Machine-learning estimates, not calculations

estimated HSE06 predicts that the -1 state of Si-site N with an adjacent Si vacancy in SiC (3C) has a hopping barrier for long-range diffusion of 6.25 eV.
surrogate HSE06 gives the first-neighbour pair formed by substitutional O on the C site and a single N atom replacing C in diamond (C) (remark: shallow levels aren't counted) a thermodynamic charge transition level (+1/0) from the valence band of 2.21 eV.